Estimates, from a fitted model

entry: K2RbBi7S12 | ML-estimated band-gap energy | 1.20 eV